Approximate values from a learned model for known or invented materials (not first-principles results).

Within ML-HSE, Cu₄CdZnSn₂S₈ in #111 is found to have an estimated bandgap of 1.08 eV.

The (100) facet of WO₃ in #217 was studied in ML-r²SCAN+U, where its specific surface energy equals 0.65 J/m^2.

a film of Bi₂O₂S(021) [Pnnm] on MgF₂(110) [P4₂/mnm] was studied in ML-r²SCAN+rVV10 with HSE06 band edges, where its valence band discontinuity ΔE_v (positive if higher in Bi₂O₂S) equals 5.10 eV.

The point defect Si_Ga in GaAl₃N₄ in #215 (at the chemical potential limit most favorable to the defect) was studied in ML-r²SCAN with HSE06 band edges (remark: further charges may be stable), where its E_form (E_F at midgap) equals -0.55 eV.